A fitted model's guesses for possibly hypothetical materials (not calculations).

- Y6Ni2Au (Immm, No. 71): ML-DFT-PBEsol shear modulus 23.1 GPa
- K3TlGa3CoF15 (Cmm2, No. 35): ML-r²SCAN+U and HSE06 electronic permittivity 2.24
- SrCaTeSe (Cm, No. 8), Sr_i diffusion, ion charge: 2, path: the easiest: ML-HSE06 on a learned potential's paths migration barrier 0.72 eV
- Co2BaSe4 (Fd-3m, No. 227), at 300 K: ML-DFT-r2SCAN isotopically pure lattice thermal conductivity 2.88 W/(m K)
- AlAs(110) covered by Pt2Ga3: ML-DFT-r2SCAN interface energy 0.81 J/m²
- amorphous Si31As31Se38: ML-r²SCAN+rVV10 (remark: a learned potential made the glass) density 3.63 g/cm³
- Pd3W on top of SiO2: ML-DFT-r2SCAN (remark: a learned potential made the glass) unrelaxed work of separation 0.32 J/m²
- Cs4Rb3MnCo6Cl27 (P-1, No. 2): ML-r²SCAN+U+rVV10 hole mass 12.9 m_e
- Ag2Bi2SeSO2 (Pca21): ML-DFT-r2SCAN electronic permittivity 10.1
- P63/mmc PtSb(10-11) on C2/c Bi2Se3O10(100): ML-r²SCAN+rVV10 with HSE06 band edges (remark: this method failed a lab check) electron barrier 1.39 eV
- cubic LaTe(100) grown on bcc W(110): ML-r²SCAN+rVV10 (remark: this method failed a lab check) work of separation 2.12 J/m²
- La11Sc4Pd5Rh4 (110) surface (P4/mmm, No. 123): ML-DFT-r2SCAN work function 2.88 eV
- Pt2Ga3 on ZnO(0001): ML-r²SCAN with HSE06 band edges (remark: this method failed a lab check) electron barrier 0.04 eV
- Li2Zn3Te4 (P-42m, No. 111): ML-DFT-r2SCAN shear modulus 19.2 GPa
- Mn2Pt2Ir5Hg3 (P-3m1, No. 164): ML-DFT-r2SCAN energy of formation -0.07 eV/atom
- Fd-3m C(110) on Cmcm TlI(010): ML-r²SCAN+rVV10 with HSE06 band edges valence offset (film less substrate) -1.05 eV